Predictions of a model fitted to DFT for possibly hypothetical materials

## KEr2CuSe4 [Cmcm]
ML-r2SCAN+rVV10 and PBEsol results
static εr: 15.1

## NaSr2Si3O8(OH) [P-1], Si vacancy
ML-r2SCAN with HSE06 band edges results
remark: further charges may be stable
acceptor ionization energy (−1/0): 2.49 eV